cubic Li₂AgSb(100) covered by tetragonal FePt(001) / ML-r2SCAN+rVV10 with HSE06 band edges (remark: this method failed a lab check) / Schottky barrier height for electrons 0.94 eV
rhombohedral GeTe(11-20) covered by orthorhombic Co₂Si(101) / ML-r2SCAN+rVV10 with HSE06 band edges (remark: this method failed a lab check) / Schottky barrier height for electrons 0.55 eV